Estimates, from a fitted model

# ML-estimated longitudinal sound velocity [km s⁻¹]
Ca3P4S3O22 5.7
ZrHfFe 4.1
ScNi4 5.8
Na4Be6Ge5O18 6.2
Mn2Ca5SiO11 7.4
NaFe0.99Ge0.01As 4.3
Nd2Te3SeO12 3.9
Ba0.42Ni4Sb3.4Sn8.6 4.2
NbCoCN 7.7
Br2O5 3.0
SnScTe3 3.0
K8Cd16.17Ni1.83Sb28 3.0
Cu2.9Ag0.1SbSe4 3.9
PPdAl 5.9
MgCr2C 7.0
Mn4NaSb3 3.4
In0.96Ge0.04 2.6
MnCs2O2 (P-3m1, no. 164) 3.1
PtMn6Sn6 4.1
Gd0.2Nd0.8 2.9
Cd1.15In1.3Sc0.4Sn0.15O4 5.7
Pb2Tl9Rb3Se8 2.2
Y2TeAs 4.6
Mn2Si0.49Sn0.5Bi0.0053P0.0047 (Fm-3m, no. 225) 5.0